# Machine-learning estimates for possibly hypothetical materials

When Cr4Al13Si4 in F-43m is calculated with ML-r2SCAN meta-GGA, the unscreened plasma energy of free electrons is 1.59 eV. When CaHgPd<sub>4</sub> intermetallic in F-43m is calculated with ML-r2SCAN meta-GGA, the unscreened plasma energy of free electrons is 4.34 eV.